Estimates, from a fitted model

Columns: ML-estimated θ_D [kelvins]; ML-estimated highest Γ-point phonon frequency [cm⁻¹]
K$_{2}$Gd$_{2}$Sb$_{2}$S$_{9}$ 217 380
La$_{2}$GeNi$_{9}$ 349 290
GdGa3Ag 275 240
LaY$_{3}$S$_{6}$ 309 350
Sc0.97Gd0.03NiSn 342 260
HfAsO 352 510
Na3Mg 188 200
Si$_{2}$IrO$_{6}$ 453 1100
Pb1.7Bi0.3Pd 155 150
ScBaSe2 (P-6m2) 250 230
Ru$_{3}$Ge 403 240
Ce$_{3}$B 175 380
CdBi 119 110
Ca$_{0.21}$Sr$_{0.79}$Pd$_{3}$P 233 330
SmCo2Ge (Fm-3m) 335 250
CaSi$_{2}$(FeO$_{4}$)$_{2}$ 558 1000
Cu$_{12}$Al$_{4}$S$_{13}$ 314 420
FeMn$_{6}$Sb$_{2}$ 287 280
Sn₃YbRb 150 160
Sb0.95P0.05 206 200
CrNi$_{2}$Sn 260 230
LuAg$_{3}$ (Pm$\bar{3}$m) 209 150
LaAl0.22Ni4.78 371 310
BaLi2ZrSe4 218 340